Estimates, from a fitted model

Table. ML-estimated thermal conductivity [W/(m K)].
ZrZnI3 = 0.79
Ba2CeGd4Pd2O12 = 1.89
Sb1.07In0.93Se0.003 = 7.9
Mg2Ge0.11Si0.89 = 4.62
Sm2Ge2O7 = 2.56
Eu5Al2Bi6 = 1.15
CsSn0.2Ge0.8Br3 (space group Pm-3m, cubic) = 0.459
SrInNi = 20.9
Al2Ag3As3Se9S2 = 0.437
CrSb3 = 5.4
OsS2Cl6 = 1.95
LiNdSe2 (space group R-3m, rhombohedral) = 1.93
LiCdBi = 2.51
SrIn2GeSe6 = 0.59
Li2ZrTeSe6 = 1.01
CoAsH4NO4 (space group P63, hexagonal) = 1.52